## amorphous Al-B-O-N (cation ratio Al:B = 54:46, N/(N+O) = 0.28)
ML-r2SCAN+rVV10 results
remark: a learned potential made the glass
mass density: 2.67 g/cc

## amorphous Zn59W37Hf4 oxide
ML-r2SCAN+rVV10 results
remark: a learned potential made the glass
mass density: 6.12 g/cc

## amorphous LaHfScOx (La:Hf:Sc = 44:36:20)
ML-r2SCAN+rVV10 results
remark: a learned potential made the glass
mass density: 6.98 g/cc

## amorphous Mg–As–Te–Se (9 at.% Mg, 28 at.% As, 50 at.% Te and 13 at.% Se)
ML-r2SCAN+rVV10 results
remark: a learned potential made the glass
mass density: 5.14 g/cc

## amorphous Si-B-O-N (cation ratio Si:B = 55:45, N/(N+O) = 0.45)
ML-r2SCAN+rVV10 results
remark: a learned potential made the glass
mass density: 2.30 g/cc

## amorphous Co71Fe14B8Ta7
ML-r²SCAN results
remark: a learned potential made the glass
mass density: 9.47 g/cc

## amorphous Si–Sb–Te–Se (19 at.% Si, 16 at.% Sb, 29 at.% Te and 36 at.% Se)
ML-r2SCAN+rVV10 results
remark: a learned potential made the glass
mass density: 4.46 g/cc

## amorphous LaHfSiZrOx (La:Hf:Si:Zr = 63:22:11:4)
ML-r2SCAN+rVV10 results
remark: a learned potential made the glass
mass density: 6.56 g/cc

## amorphous ZrNbOx (Zr:Nb = 81:19)
ML-r2SCAN+rVV10 results
remark: a learned potential made the glass
mass density: 5.39 g/cc

## amorphous Ge–Te–S (38 at.% Ge, 36 at.% Te and 26 at.% S)
ML-r2SCAN+rVV10 results
remark: a learned potential made the glass
mass density: 4.54 g/cc

## amorphous AlGeOx (Al:Ge = 75:25)
ML-r2SCAN+rVV10 results
remark: a learned potential made the glass
mass density: 3.66 g/cc

## amorphous ZrTaOx (Zr:Ta = 77:23)
ML-r2SCAN+rVV10 results
remark: a learned potential made the glass
mass density: 6.21 g/cc

## amorphous Sn58W26Si16 oxide
ML-r2SCAN+rVV10 results
remark: a learned potential made the glass
mass density: 5.74 g/cc

## amorphous Si-La-O-N (cation ratio Si:La = 90:10, N/(N+O) = 0.77)
ML-r2SCAN+rVV10 results
remark: a learned potential made the glass
mass density: 3.42 g/cc

## amorphous W–Se–S (13 at.% W, 45 at.% Se and 42 at.% S)
ML-r2SCAN+rVV10 results
remark: a learned potential made the glass
mass density: 3.93 g/cc

## amorphous Al-B-Zr-O-N (cation ratio Al:B:Zr = 66:29:5, N/(N+O) = 0.33)
ML-r2SCAN+rVV10 results
remark: a learned potential made the glass
mass density: 3.01 g/cc

## amorphous W52Al10Hf20Si18
ML-r²SCAN results
remark: a learned potential made the glass
mass density: 13.95 g/cc

## amorphous Si73C19La8 oxynitride with 53% N
ML-r2SCAN+rVV10 results
remark: a learned potential made the glass
mass density: 3.23 g/cc

## amorphous Hf67Zr14Sc11Y8 oxynitride with 32% N
ML-r2SCAN+rVV10 results
remark: a learned potential made the glass
mass density: 8.32 g/cc

## amorphous Ta-Si-O-N (cation ratio Ta:Si = 88:12, N/(N+O) = 0.4)
ML-r2SCAN+rVV10 results
remark: a learned potential made the glass
mass density: 8.11 g/cc

## amorphous lutetium aluminum oxide (Al/(Lu+Al) = 0.4)
ML-r2SCAN+rVV10 results
remark: a learned potential made the glass
mass density: 7.15 g/cc

## amorphous In–Ge–S (12 at.% In, 41 at.% Ge and 47 at.% S)
ML-r2SCAN+rVV10 results
remark: a learned potential made the glass
mass density: 4.13 g/cc

## amorphous Pt–N (64 at.% Pt and 36 at.% N)
ML-r²SCAN results
remark: a learned potential made the glass
mass density: 12.83 g/cc

## amorphous Ca–Si–B (48 at.% Ca, 10 at.% Si and 42 at.% B)
ML-r²SCAN results
remark: a learned potential made the glass
mass density: 2.14 g/cc